{"formula": "AgY₅Se₈", "sg": "#216", "xc": "ML-HSE06 hybrid DFT", "high-frequency relative permittivity": 5.77}
{"formula": "AuRb₄Br₅", "sg": "#139", "xc": "ML-r2SCAN meta-GGA", "r2SCAN electronic dielectric constant": 2.65}
{"formula": "C₃H₄O₂N₂", "sg": "#15", "xc": "ML-r2SCAN+U and HSE06", "high-frequency relative permittivity": 2.67}
{"formula": "C3H7KN8O4", "sg": "P1", "xc": "ML-HSE06 hybrid DFT", "high-frequency relative permittivity": 2.58}
{"formula": "La₂O₆S", "sg": "#15", "xc": "ML-r2SCAN meta-GGA", "high-frequency relative permittivity": 3.58}
{"formula": "Rb₃H₆TeO₆F₃", "sg": "#167", "xc": "ML-HSE06 hybrid DFT", "high-frequency relative permittivity": 2.18}
{"formula": "InGeS", "sg": "#166", "xc": "ML-HSE06 hybrid DFT", "high-frequency relative permittivity": 8.2}
{"formula": "Sn₂SeS₄", "sg": "#4", "xc": "ML-HSE06, on the structure from r2SCAN+rVV10", "electronic contribution to the relative permittivity at the HSE06 level": 6.65}
{"formula": "VInO₃", "sg": "#5", "xc": "ML-HSE06 hybrid DFT", "high-frequency relative permittivity": 4.75}
{"formula": "WB2S4", "sg": "R3m", "xc": "ML-HSE06 hybrid DFT", "high-frequency relative permittivity": 8.3}
{"formula": "W₂La₂SrN₁₂", "sg": "#70", "xc": "ML-r2SCAN meta-GGA", "r2SCAN electronic dielectric constant": 5.86}
{"formula": "GaAlSb2", "sg": "P-4m2", "xc": "ML-HSE06 hybrid DFT", "high-frequency relative permittivity": 11.6}